Estimated by a model fitted to DFT

monoclinic HfO₂ (space group P2₁/c, no. 14), iodine–oxygen complex (I_O–Oᵢ) / ML-estimated DFT-HSE06 / binding energy (positive if they attract) (I_O(+1) + O_i(0) → I_O–O_i(+1)): 1.28 eV
2H-WSe₂, carbon–carbon complex (C_Se–C_Se) / ML-DFT-HSE06 / binding energy (positive if they attract) (C_Se(0) + C_Se(0) → C_Se–C_Se(0)): 1.04 eV
BN (space group F-43m), C on B's site next to Zn on B's site / ML-DFT-HSE06 / binding energy (positive if they attract) (between neutral defects): 5.47 eV
CuAu-I ordered InGaAs₂ (space group P4̄m2, no. 115), carbon–scandium complex (C_As–Sc_Ga), long-range-ordered alloy / ML-predicted DFT-HSE06 / binding energy (positive if they attract) (C_As(-1) + Sc_Ga(0) → C_As–Sc_Ga(-1)): 0.19 eV
AlN, iron–manganese complex (Fe_Al–Mn_Al) / ML-DFT-HSE06 / binding energy (positive if they attract) (Fe_Al(0) + Mn_Al(+1) → Fe_Al–Mn_Al(+1)): 0.22 eV
theta-Al₂O₃, chlorine–hafnium complex (Cl_O–Hf_Al) / estimated DFT-HSE06 / binding energy (positive if they attract) (Fermi level at mid-gap): -0.65 eV
tetragonal GeO₂, aluminum–lanthanum complex (Al_Ge–La_Ge) / ML-DFT-HSE06 / binding energy (positive if they attract) (Al_Ge(-1) + La_Ge(0) → Al_Ge–La_Ge(-1)): 0.37 eV
2H-WS2 (space group P63/mmc), Re on W's site next to interstitial O / ML-predicted DFT-HSE06 / binding energy (positive if they attract) (Re_W(+1) + O_i(-2) → Re_W–O_i(-1)): 1.07 eV
zircon-type ZrSiO₄, calcium–tellurium complex (Ca_Zr–Te_O) / ML-estimated DFT-HSE06 / binding energy (positive if they attract) (between neutral defects): 3.68 eV
AlAs, titanium–sodium complex (Ti_Al–Naᵢ) / ML-DFT-HSE06 / binding energy (positive if they attract) (between neutral defects): 0.8 eV
HfSiO4 (space group I41/amd), Be on Si's site next to a vacancy of O / ML-estimated DFT-HSE06 / binding energy (positive if they attract) (Be_Si(-2) + v_O(+1) → Be_Si–v_O(-1)): 1.93 eV
ZnO, iodine–phosphorus complex (I_O–P_O) / ML-estimated DFT-HSE06 / binding energy (positive if they attract) (between neutral defects): 1.69 eV
β-Si3N4 (space group P63/m), Ga on N's site next to interstitial Fe / ML-estimated DFT-HSE06 / binding energy (positive if they attract) (Ga_N(0) + Fe_i(+1) → Ga_N–Fe_i(+1)): 1.19 eV
Si, silver–silicon complex (Ag_Si–Siᵢ) / ML-predicted DFT-HSE06 / binding energy (positive if they attract) (Fermi level at the valence band's top): 2.28 eV
α-quartz SiO₂, arsenic–lithium complex (As_Si–Liᵢ) / ML-estimated DFT-HSE06 / binding energy (positive if they attract) (As_Si(-1) + Li_i(-1) → As_Si–Li_i(-2)): 0.74 eV
hexagonal La₂O₃, titanium–chlorine complex (Ti_La–Clᵢ) / ML-predicted DFT-HSE06 / binding energy (positive if they attract) (Ti_La(+1) + Cl_i(0) → Ti_La–Cl_i(+1)): 0.67 eV
InGaZnO₄ (space group P2/m, no. 10), tin–iron complex (Sn_In–Feᵢ), long-range-ordered alloy / surrogate DFT-HSE06 / binding energy (positive if they attract) (Sn_In(+1) + Fe_i(+1) → Sn_In–Fe_i(+2)): -0.45 eV
wurtzite BeO, carbon–sodium complex (C_O–Naᵢ) / estimated DFT-HSE06 / binding energy (positive if they attract) (Fermi level at the valence band's top): -2.03 eV
HfZrO₄ (space group Pc, no. 7), manganese–oxygen complex (Mn_Zr–O_Hf), long-range-ordered alloy / ML-estimated DFT-HSE06 / binding energy (positive if they attract) (Mn_Zr(-2) + O_Hf(-2) → Mn_Zr–O_Hf(-4)): 0.15 eV
zinc-blende GaAs (space group F-43m), Y on Ga's site next to interstitial O / surrogate DFT-HSE06 / binding energy (positive if they attract) (Y_Ga(0) + O_i(0) → Y_Ga–O_i(0)): 0.32 eV
bixbyite In2O3 (space group Ia-3), Ba on In's site next to Ga on In's site / estimated DFT-HSE06 / binding energy (positive if they attract) (Ba_In(0) + Ga_In(0) → Ba_In–Ga_In(0)): 0.63 eV
4H-SiC, platinum–tellurium complex (Pt_C–Te_Si) / ML-DFT-HSE06 / binding energy (positive if they attract) (Pt_C(+1) + Te_Si(+2) → Pt_C–Te_Si(+3)): -0.26 eV
Si₂N₂O (space group Cmc2₁, no. 36), phosphorus–scandium complex (P_Si–Sc_Si) / ML-DFT-HSE06 / binding energy (positive if they attract) (between neutral defects): 5.63 eV
Ge, magnesium–phosphorus complex (Mg_Ge–P_Ge) / ML-DFT-HSE06 / binding energy (positive if they attract) (between neutral defects): 1.84 eV